F6K2Pa (#82) by ML-r2SCAN => me* 22 mₑ